LaAu2GeSi [P4/nmm, no. 129] was studied in ML-r²SCAN, where its largest principal plasma frequency equals 4.82 eV.